La in the Al matrix (T = 700 K) / ML-r²SCAN / Gibbs free energy of grain boundary segregation -1.8 eV
LaAlO3/SrZr0.25Hf0.75O3 on PbSnO3(001) / an ML model of a dielectric-dependent hybrid + spin-orbit coupling (remark: this method failed a lab check) / ΔEv (LaAlO3 relative to SrZr0.25Hf0.75O3) 0.6 eV
Co5Sc3 (P63/mcm, no. 193), Sc/Co site exchange, charge: 0 / ML-r²SCAN / swap energy ΔE_swap for two nearby atoms 1.4 eV
NbZn2Al (P4/mmm, no. 123), (111) surface plane / ML-RPBE / H adsorption energy (RPBE) -0.5 eV